Surrogate-model predictions

Calculations on the lanthanum-silver pair (La_{W}–Ag_{W}) in 2H-WS₂ (space group P6₃/mmc) with ML-predicted hybrid DFT (HSE06) yield a binding energy of the complex (isolated defects minus complex) for (Ag_{W}-La_{W})²⁻ formed from Ag_{W}⁻ + La_{W}⁻ of 0.53 eV.
With surrogate hybrid DFT (HSE06), we obtain for the scandium-nitrogen pair (Sc_{In}–N_{O}) in bixbyite In₂O₃ (remark: shallow levels aren't counted) a (0/-) thermodynamic transition level above the valence band edge of 2.08 eV.